ML estimates

crystal  symmetry  system  method  remark  result
calcium gallium nitride (Ca₃GaN₃)  Pnma, orthorhombic  O substituting for N, Δμ at the growth limit of lowest defect ΔHf  ML-r2SCAN with HSE06 band edges  further charges may be stable  formation energy with the Fermi level at midgap 0.45 eV
Ag₃Ni/a-ZrO₂  -  -  ML-r²SCAN  a learned potential made the glass  work of separation with slabs frozen at the interface geometry 0.68 J m⁻²
LaMg₄In₂SiN₇  P312, trigonal  -  ML-r²SCAN  -  mh* 2.01 m_e
cobalt tin phosphide (Co₃Sn₃P₄)  Im3̄m, cubic  -  ML-r2SCAN+rVV10  -  formation enthalpy -0.11 eV/atom
Mo-Mg compound Mo₃Mg  Fm3̄m, cubic  (210) slab  ML-r²SCAN  -  WF 3.93 eV
IrAsP  P2₁, monoclinic  -  ML-r2SCAN+D4  -  incompressibility 189 GPa
Sc-Mg-Co compound ScMg₂Co₉  R3̄m, rhombohedral  -  ML-r²SCAN  -  incompressibility 142 GPa
TiSe₂(0001) deposited on Rb₂TeCl₆(111), fit 2  -  -  ML-r2SCAN+rVV10  this method failed a lab check  work of separation 0.23 J m⁻²